Estimated by a model fitted to DFT

* Pm-3m FeRh(110) on Pnnm RuSb2(010): ML-estimated r2SCAN+rVV10 (remark: this method failed a lab check: work of separation) work of separation W_sep 2.25 J m⁻²
* Pnma HfSi (001) on top of Fm-3m VH2 (111): ML-estimated r2SCAN+rVV10 work of separation W_sep 2.27 J m⁻²
* Fm-3m Cu(100) on Ibam SiS2(110): ML-estimated r2SCAN+rVV10 (remark: this method failed a lab check: work of separation) work of separation W_sep 0.46 J m⁻²
* Cu3Au (111) on a ThO2 (111) (fluorite type) substrate: ML-estimated r2SCAN+rVV10 (remark: this method failed a lab check: a work of adhesion's change between two substrates) work of separation W_sep 0.87 J m⁻²
* R32 Ni3S2(10-11) on I4/mmm ZrH2(101): ML-estimated r2SCAN+rVV10 work of separation W_sep 1.85 J m⁻²
* Fm-3m CdF2 (111) on top of P-3c1 Mg4Nb2O9 (0001): ML-estimated r2SCAN+rVV10 work of separation W_sep 0.98 J m⁻²
* P63/mmc Ru (10-10) on top of R32 Ni3S2 (10-11): ML-estimated r2SCAN+rVV10 work of separation W_sep 3.19 J m⁻²
* Fm-3m PtSn2 (111) on top of R-3 CrI3 (0001): ML-estimated r2SCAN+rVV10 (remark: this method failed a lab check: work of separation) work of separation W_sep 0.44 J m⁻²
* I4/mcm Cr5B3 (001) on top of Fm-3m Pt (100): ML-estimated r2SCAN+rVV10 work of separation W_sep 6.31 J m⁻²
* Pm-3m LiTl(110) on F-43m InAs(110): ML-estimated r2SCAN+rVV10 (remark: this method failed a lab check: work of separation) work of separation W_sep 0.97 J m⁻²
* Fm-3m Ir(110) on R3m MoS2(0001): ML-estimated r2SCAN+rVV10 (remark: this method failed a lab check: work of separation) work of separation W_sep 2.05 J m⁻²
* Pm-3m Ba3SnO(110) on R-3m KLaO2(10-14): ML-estimated r2SCAN+rVV10 (remark: this method failed a lab check: work of separation) work of separation W_sep 0.49 J m⁻²
* Pm-3m MgAu (111) on top of Fm-3m Pd (111): ML-estimated r2SCAN+rVV10 work of separation W_sep 3.09 J m⁻²
* Pnma PtSi(011) on Pm-3m ThRh3(111): ML-estimated r2SCAN+rVV10 work of separation W_sep 4 J m⁻²
* Ir(111) on TaN-ended Ta2N(11−21) (ε-Fe2N structure): ML-estimated r2SCAN+rVV10 (remark: this method has passed no lab check, and failed one on pairs that react) work of separation W_sep 5.25 J m⁻²
* P63/mmc Ti3Al(10-10) on Cmcm BaPd(010): ML-estimated r2SCAN+rVV10 work of separation W_sep 1.87 J m⁻²
* Im-3m V(110) on Im-3m Ta(100): ML-estimated r2SCAN+rVV10 work of separation W_sep 4.52 J m⁻²
* R-3m PdCoO2 (01-12) on top of Pm-3n Mo3Si (110): ML-estimated r2SCAN+rVV10 work of separation W_sep 3.19 J m⁻²
* R-3m Bi (01-12) on top of Pm-3m TaIr3 (110): ML-estimated r2SCAN+rVV10 work of separation W_sep 3.11 J m⁻²
* Nb (110) on a NbN (001) (rock salt type) substrate: ML-estimated r2SCAN+rVV10 (remark: this method has passed no lab check, and failed one on pairs that react) work of separation W_sep 3.09 J m⁻²
* F-43m SiGe(110) on Fm-3m CdF2(110): ML-estimated r2SCAN+rVV10 work of separation W_sep 1.92 J m⁻²
* Cmc21 BaZnF4 (010) on top of C2/m SrBi2O4 (100): ML-estimated r2SCAN+rVV10 work of separation W_sep 0.45 J m⁻²
* Pnma Pd3B(110) on Cmcm MgTi2O5(001): ML-estimated r2SCAN+rVV10 (remark: this method failed a lab check: work of separation) work of separation W_sep 1.45 J m⁻²
* P63/mmc Pm (0001) on top of Pnma ZrGe (110): ML-estimated r2SCAN+rVV10 work of separation W_sep 2.42 J m⁻²